# Surrogate-model predictions

When the Y–La exchange defect in monoclinic La5YN6 (No. 12) (charge: 0) is calculated with ML-DFT-r2SCAN, the ΔE for site exchange of a nearby atom pair is -0.16 eV.

When Pd and Tm on each other's sites in TmPdGa2 (Cmcm) (charge: 0) is calculated with ML-DFT-r2SCAN, the ΔE for site exchange of a nearby atom pair is 2.64 eV.

When the Ni–Zr exchange defect in monoclinic Zr2NiP (No. 11) (charge: 0) is calculated with ML-DFT-r2SCAN, the ΔE for site exchange of a nearby atom pair is 4.61 eV.

When the Mn–Ge exchange defect in cubic Mn2SiGe (No. 198) (charge: 0) is calculated with ML-DFT-r2SCAN, the ΔE for site exchange of a nearby atom pair is 1.77 eV.